Surrogate-model predictions

[ML-r2SCAN+rVV10] CoPt(001)/PbF₄(001) junction (remark: this method failed a lab check: work of separation): work of separation W_sep = 2.6 J m⁻²
[ML-r2SCAN+rVV10] Zr(0001)/FeCo(110) junction: work of separation W_sep = 4.49 J m⁻²
[ML-r2SCAN+rVV10] Cmcm HfGe2(010) on Pm-3m TbZn(110): work of separation W_sep = 2.57 J m⁻²
[ML-r2SCAN+rVV10] Im-3m W(110) on Pnma SnS(100) (remark: this method failed a lab check: work of separation): work of separation W_sep = 1.9 J m⁻²
[ML-r2SCAN+rVV10] CoGa₃(111)/TbHg(111) junction: work of separation W_sep = 2.65 J m⁻²
[ML-r2SCAN+rVV10] CuAu₃(100)/InSe(0001) (P6₃/mmc) junction (remark: this method failed a lab check: work of separation): work of separation W_sep = 0.75 J m⁻²
[ML-r2SCAN+rVV10] HfH₂(112)/Pd(110) junction: work of separation W_sep = 4.08 J m⁻²
[ML-r2SCAN+rVV10] ZrTe₂(0001)/ScNi₂(111) junction: work of separation W_sep = 1.59 J m⁻²
[ML-r2SCAN+rVV10] Fm-3m Pd(100) on P63/mmc Nb2GaC(0001): work of separation W_sep = 5.64 J m⁻²
[ML-r2SCAN+rVV10] LaB₆(111)/Sn(101) junction: work of separation W_sep = 0.99 J m⁻²
[ML-r2SCAN+rVV10] Pt3Sn(111) on MoO2(−101) (tugarinovite structure) (remark: this method has passed no lab check, and failed one on pairs that react): work of separation W_sep = 1.21 J m⁻²
[ML-r2SCAN+rVV10] Ni₂Ge(100)/Au(110) junction: work of separation W_sep = 2.32 J m⁻²
[ML-r2SCAN+rVV10] Ga(111)/CaCN₂(011̄2) junction (remark: this method failed a lab check: work of separation): work of separation W_sep = 0.61 J m⁻²
[ML-r2SCAN+rVV10] monoclinic BiVO₄(110)/MgGeN₂(100) junction: work of separation W_sep = 1.53 J m⁻²
[ML-r2SCAN+rVV10] TiTe₂(0001)/TiAl₃(001) junction: work of separation W_sep = 1.38 J m⁻²
[ML-r2SCAN+rVV10] P4/mmm CoPt(001) on P63/mmc Ho(10-11): work of separation W_sep = 4.44 J m⁻²
[ML-r2SCAN+rVV10] LaCu₂(0001)/SrCl₂(111) junction (remark: this method failed a lab check: work of separation): work of separation W_sep = 0.36 J m⁻²
[ML-r2SCAN+rVV10] tetragonal ZrO₂(101)/hexagonal ZnS(101̄0) junction: work of separation W_sep = 0.94 J m⁻²
[ML-r2SCAN+rVV10] ZrS(001)/BiGaO₃(100) junction (remark: this method failed a lab check: work of separation): work of separation W_sep = 1.08 J m⁻²
[ML-r2SCAN+rVV10] LaPb₃(110)/Co₂Si(100) junction: work of separation W_sep = 2.68 J m⁻²
[ML-r2SCAN+rVV10] Cs₂S₃(110)/CdF₂(111) junction: work of separation W_sep = 0.45 J m⁻²
[ML-r2SCAN+rVV10] Fe₃Al₂Si₄(010)/cubic CdS(110) junction (remark: this method failed a lab check: work of separation): work of separation W_sep = 1.66 J m⁻²
[ML-r2SCAN+rVV10] LaSb(100)/TiAl(110) junction: work of separation W_sep = 1.53 J m⁻²
[ML-r2SCAN+rVV10] CoAl(100)/ThCl₄(101) junction (remark: this method failed a lab check: work of separation): work of separation W_sep = 1.56 J m⁻²
[ML-r2SCAN+rVV10] MnBi(101̄0)/MoB(001) junction: work of separation W_sep = 2 J m⁻²
[ML-r2SCAN+rVV10] hexagonal MoTe₂(0001)/B₆As(011̄2) junction: work of separation W_sep = 0.48 J m⁻²
[ML-r2SCAN+rVV10] Ni₃C(112̄3)/Zr₅Te₄(110) junction: work of separation W_sep = 2.22 J m⁻²
[ML-r2SCAN+rVV10] P63mc Ru7B3(0001) on P-6m2 ZrTe(10-11): work of separation W_sep = 3.85 J m⁻²
[ML-r2SCAN+rVV10] P63/m Nb3S4(11-20) on I41md NbAs(001): work of separation W_sep = 2.7 J m⁻²
[ML-r2SCAN+rVV10] Pm-3m Ti3AlC(111) on Fm-3m Pd(111): work of separation W_sep = 5.37 J m⁻²
[ML-r2SCAN+rVV10] LaLuO₃(100)/tetragonal BaTiO₃(110) junction: work of separation W_sep = 2.65 J m⁻²
[ML-r2SCAN+rVV10] InI(010)/ZnO₂H₂(001) junction: work of separation W_sep = 0.65 J m⁻²